Surrogate-model predictions

When a defect pair of nickel at an interstitial site and arsenic substituting for silicon in 4H-silicon carbide is calculated with estimated HSE06 hybrid DFT, the binding energy (positive if they attract) (As_Si(+1) + Ni_i(+1) → As_Si–Ni_i(+2)) is -0.53 eV. When a defect pair of niobium substituting for hafnium and arsenic substituting for oxygen in monoclinic hafnium oxide (P21/c) is calculated with ML-HSE06 hybrid DFT, the binding energy (positive if they attract) (As_O(+1) + Nb_Hf(+1) → As_O–Nb_Hf(+2)) is 0.32 eV.